L12 NbRh3 by ML-r2SCAN => resistivity at 300 K 8.2 μΩ cm
RbBa2GeO4F(100) in I4/mcm, tetragonal by ML-r2SCAN+rVV10 => ionization potential 3.99 eV
OsPt gate electrode on HfO2, with 4.5 interfacial O atoms per nm² by ML-r2SCAN (remark: a learned potential made the glass) => unrelaxed work of separation 2.25 J/m²
BaMgP2O7 (barium magnesium diphosphate) in P-1, triclinic by ML-r2SCAN => hole mass 9.1 m_e
amorphous Si52Hf31Al17 oxide by ML-r2SCAN+rVV10 (remark: a learned potential made the glass) => density 4.45 g/cm³
Na2HgGeO4 in I-4, Na migration by the vacancy mechanism, charge: 2, path: the easiest by ML-r2SCAN on a learned potential's paths => migration barrier 0.55 eV
BiOI monolayer/PdBi2 by ML-r2SCAN+rVV10 => unrelaxed work of separation 0.29 J/m²
melt-quenched amorphous Ta20.5Ga6.5Hf4O69 by ML-r2SCAN+rVV10 (remark: a learned potential made the glass) => Young's modulus 96 GPa
Rh host with Al solute at T = 650 K by ML-r2SCAN => free energy of segregation to grain boundaries -0.17 eV
CaNb2O4(100) contacted by ZrSiS(001) by ML-r2SCAN+rVV10 with HSE06 band edges (remark: this method failed a lab check) => electron barrier 1.73 eV
NaCaMnO4 in Pnma, orthorhombic by ML-r2SCAN+U => energy of formation -2.22 eV per atom
rutile nickel(IV) oxide by ML-r2SCAN => mean linear thermal expansion at 300 K 6.0 ppm/K